Mn in P63/mmc, dilute Ru solute by ML-DFT (r2SCAN) -> impurity solution energy relative to its pure element -0.48 eV
CdRb2H4 in Pc, #7 by ML-DFT (r2SCAN) -> hole mass 2.61 m_0
GdCs3I6 in C2, #5 by ML-r2SCAN+rVV10 -> hole mass 3.5 m_0
bilayer MoGeTeO6 by ML-r2SCAN+rVV10 (remark: this method failed a lab check) -> energy per unit area required to separate the layers 0.522 J/m²